formula & space group & theory & remark & result \\
\hline
Sr2Y3Co3Ag2 & Amm2, orthorhombic & ML-DFT-r2SCAN & - & modulus of elasticity in shear 21.4 GPa \\
non-crystalline As26Ge14Se38Te22 & - & ML-DFT-r2SCAN & a learned potential made the glass & static dielectric constant 13.1 \\